- AuSn(0001) with a PtTe(0001) overlayer: ML-r²SCAN+rVV10 ΔΦ (film relative to the substrate) 0.2 eV
- Im-3m Cr(100) on Pm-3m ZrFe(110): ML-r²SCAN+rVV10 ΔΦ (film relative to the substrate) -0.5 eV
- P63/mmc PtSn(10-10) on P63/mmc Ti2AlC(0001): ML-r²SCAN+rVV10 ΔΦ (film relative to the substrate) -0.3 eV
- CuAu(001) with a cubic La(111) overlayer, lattice match 2: ML-r²SCAN+rVV10 ΔΦ (film relative to the substrate) -1.4 eV
- orthorhombic RhSi(010) with an In(001) overlayer: ML-r²SCAN+rVV10 ΔΦ (film relative to the substrate) -0.8 eV
- TmTl(100) with a V$_5$Si$_3$(100) overlayer: ML-r²SCAN+rVV10 ΔΦ (film relative to the substrate) 0.4 eV
- ZrAl$_3$(001) with a VN(100) overlayer: ML-r²SCAN+rVV10 ΔΦ (film relative to the substrate) -0.5 eV
- MgPd(100) with an YbHg(110) overlayer, lattice match 2: ML-r²SCAN+rVV10 ΔΦ (film relative to the substrate) -1.2 eV
- BaAg$_5$(11$\bar{2}$1) with a Pd$_2$Ge(10$\bar{1}$0) overlayer: ML-r²SCAN+rVV10 ΔΦ (film relative to the substrate) 1.3 eV
- ZrAl$_3$(001) with a Ta$_2$Se(001) overlayer: ML-r²SCAN+rVV10 ΔΦ (film relative to the substrate) -0.4 eV
- Hf$_2$S(10$\bar{1}$2) with a PdCoO$_2$(01$\bar{1}$2) overlayer: ML-r²SCAN+rVV10 ΔΦ (film relative to the substrate) 1.1 eV
- IrO$_2$(100) with a La$_{10}$Si$_8$O$_3$(10$\bar{1}$0) overlayer, lattice match 3: ML-r²SCAN+rVV10 ΔΦ (film relative to the substrate) -3.3 eV
- Fm-3m Rh(111) on Cmcm TaB(010): ML-r²SCAN+rVV10 ΔΦ (film relative to the substrate) 0.7 eV
- BaNb$_4$O$_6$(100) with a PtCoO$_2$(01$\bar{1}$2) overlayer, lattice match 4: ML-r²SCAN+rVV10 ΔΦ (film relative to the substrate) 1.8 eV
- CrO$_2$(100) with a ThP(100) overlayer: ML-r²SCAN+rVV10 ΔΦ (film relative to the substrate) -3.4 eV
- AcH$_2$(111) with a Nb(100) overlayer: ML-r²SCAN+rVV10 ΔΦ (film relative to the substrate) 1.3 eV
- Pmn21 WTe2(001) on Pm-3n Nb3Te(110): ML-r²SCAN+rVV10 ΔΦ (film relative to the substrate) 1.0 eV
- Hf$_5$Al$_3$N(10$\bar{1}$0) with a Ta(110) overlayer: ML-r²SCAN+rVV10 ΔΦ (film relative to the substrate) 0.3 eV
- MgAg(100) with a hexagonal YSi$_2$(10$\bar{1}$1) overlayer: ML-r²SCAN+rVV10 ΔΦ (film relative to the substrate) 0.1 eV
- NbRu(110) with a Cu$_{15}$Si$_4$(110) overlayer: ML-r²SCAN+rVV10 ΔΦ (film relative to the substrate) 0.0 eV
- Al(100) with a BaNb$_4$O$_6$(001) overlayer: ML-r²SCAN+rVV10 ΔΦ (film relative to the substrate) -1.3 eV
- β-MoTe$_2$(001) with a CrB(021) overlayer, lattice match 2: ML-r²SCAN+rVV10 ΔΦ (film relative to the substrate) 0.3 eV
- Im-3m Li(110) on C2/c Cu6Sn5(001): ML-r²SCAN+rVV10 ΔΦ (film relative to the substrate) -1.2 eV
- Co$_2$B(101) with an Ir(111) overlayer: ML-r²SCAN+rVV10 ΔΦ (film relative to the substrate) 1.1 eV